compound, symmetry, system, method, remark, result
Zn2HfF8, #126, -, ML-r2SCAN0, -, predicted electronic band gap 7.64 eV
BaSr3Li7SbP6, #4, -, ML-r2SCAN meta-GGA, -, "isotopically pure average lattice thermal conductivity at 300 K (r2SCAN, BTE) 1.73 W/mK"
Sc4GeAs3, #65, -, ML-r2SCAN meta-GGA, -, shear modulus 48.9 GPa
orthorhombic barium indate (100)/cubic thorium dioxide (110), -, -, ML-r2SCAN+rVV10 with HSE06 band edges, -, valence-band edge of the film above that of the substrate 1.73 eV
Al2Pd6Rh2Se, #71, -, ML-HSE06 hybrid DFT, -, predicted electronic band gap 0.00 eV
AgTe2, Pa-3, (100) surface, ML-DFT (PBEsol), -, work function Φ 4.90 eV
cubic lithium bromide (110)/tin selenide (001) [Pnma], -, -, ML-r2SCAN+rVV10 with HSE06 band edges, -, valence-band edge of the film above that of the substrate -2.36 eV
benitoite-type BaSnSi3O9, -, -, ML-r2SCAN meta-GGA, -, static k value 7.5
C22H8F8, #2, -, ML-r2SCAN+rVV10, -, shear modulus 5.7 GPa
Zr, P6/mmm, dilute Ir solute, ML-r2SCAN meta-GGA, -, enthalpy of solution from the pure element -0.76 eV
Ra3Si6O12N2, #147, "(10-10) surface plane, from the bulk band edges", ML-HSE06 hybrid DFT, -, ionization potential 6.84 eV
Ge, #227, (111) surface plane, ML-r2SCAN meta-GGA, -, ionization potential 4.94 eV
NdPO4, #61, -, ML-r2SCAN+rVV10, -, CBM effective mass 2.18 mₑ
amorphous As22In20Se47Te11, -, -, ML-r2SCAN with HSE06's shift, a learned potential made the glass; this method failed a lab check, predicted optical band gap Eg from the Tauc plot 1.22 eV
amorphous In69Sb31 oxide, -, -, ML-r2SCAN meta-GGA, a learned potential made the glass, static k value 15.7
Al2Te2S, #59, (101) surface plane, ML-r2SCAN+rVV10, -, ionization potential 5.97 eV